None of the values below was calculated or measured; each is a machine-learned estimate of what the named method would yield. Some random noise has been added.

The interfacial dopant segregation energy for the H interstitial at the boundary between Si(001) and a film of Ta2AlC (MAX phase) (remark: an idealized interface), according to ML-r2SCAN, is -1.2 eV.
The ML-r2SCAN prediction for the segregation energy (minimum dopant energy over interface sites minus its energy within the semiconductor) of substitutional In at the interface between La and Si(111) (remark: an idealized interface) is -1.1 eV.
In this work, the segregation energy (negative when the best interface site is more stable than a site inside the semiconductor) for the Mg_Si substitutional defect at an interface site in the ReSi/Si(111) stack (remark: an idealized interface) at the ML-r2SCAN level is -3.51 eV.
Based on ML-r2SCAN, the interfacial dopant segregation energy for the Ta interstitial in the interfacial region of amorphous Hf0.9Si0.1O1.45N0.36/SiGe(001) (remark: an idealized interface; a learned potential made the glass) is estimated at -3.2 eV.
Applied to In occupying one Si site at the Si(111) face beneath a layer of Lu3Si5 (remark: an idealized interface), ML-r2SCAN gives the interface segregation energy as -0.97 eV.
Estimated dopant segregation energy (positive if the dopant prefers the semiconductor interior to every interface site) for H at an interstitial site at the SiGe(001) face beneath a layer of CaGe (CrB type) (remark: an idealized interface) (ML-r2SCAN): -1.7 eV.
The ML-r2SCAN number for the best-site segregation energy (interface minus semiconductor interior) of a substitutional Be atom sitting between the Zr5Ge3 film and the Si(001) surface (remark: an idealized interface) is -1.99 eV.
The minimum segregation energy (interface minus semiconductor interior, at the most favourable site) obtained with ML-r2SCAN for P on a host lattice site at the interface that Si(001) forms with amorphous Hf2La2O7 (remark: an idealized interface; a learned potential made the glass) is -0.4 eV.
With the ML-r2SCAN functional, the segregation energy per dopant atom for a substitutional Sn atom at the buried interface of V3Ge (relaxed from COD 1538974)-covered Si(001) (remark: an idealized interface) works out to -0.02 eV.
For the dopant segregation energy for Be on a host lattice site in the interfacial region of CaGe/Ge(110) (remark: an idealized interface), the ML-r2SCAN value is -0.52 eV.
For an extra Fe atom between lattice sites at the buried interface of AuAl2 (fluorite type)-covered SiGe(001) (remark: an idealized interface), the ML-r2SCAN minimum segregation energy (interface minus semiconductor interior, at the most favourable site) is about -2.1 eV.
Applied to an interstitial O atom at an interface site in the ErSi/Ge(001) stack (remark: an idealized interface), ML-r2SCAN gives the segregation energy as -2.6 eV.
Estimated energy of segregation (dopant at the optimal interface site minus dopant in the semiconductor) for P at a site normally held by Si at the Sb/Si(001) interface (remark: an idealized interface) (ML-r2SCAN): -0.2 eV.
For the B-on-Si substitution where NiGe (MnP type) meets Si(110) (remark: an idealized interface), the segregation energy (energy change on moving the dopant from inside the semiconductor to its most stable interface site) at the ML-r2SCAN level of theory is about -0.6 eV.
Entry for a single Ru interstitial at an interface site in the HfZn2 (relaxed from COD 7221109)/Si(110) stack (remark: an idealized interface): ML-r2SCAN interfacial segregation energy (energy at the preferred interface site, taking the semiconductor interior as zero) = -3.45 eV.
The ML-r2SCAN number for the energy of segregation (dopant at the optimal interface site minus dopant in the semiconductor) of P on a host lattice site at the Ge(001) face beneath a layer of LaIr2 (relaxed from COD 2310884) (remark: an idealized interface) is about -1.66 eV.
The ML-r2SCAN value of the interfacial dopant segregation energy for the WSi2 (MoSi2 type)/Si(001) heterointerface hosting interstitial W (remark: an idealized interface) is about -3.0 eV.
